Compound, Symmetry, Functional, Result
Sr3Hf6Al8AgRh5, "I-4m2, no. 119", ML-r2SCAN meta-GGA, reflectivity at the dip wavelength 45.7 %
Ca9Ni7O21, P1, ML-r²SCAN+U shifted to the HSE06 gap, static refractive index n(0) 2.26
NbVMo14 intermetallic, "Cmmm, no. 65", ML-r2SCAN meta-GGA, optical absorption per unit volume of a small spherical particle in water between 700 and 1350 nm 3.97 μm²/μm³
C10H18AuClCuN4O4, "C2221, no. 20", ML-r²SCAN+rVV10 shifted to the HSE06 gap, birefringence Δn at long wavelengths 0.089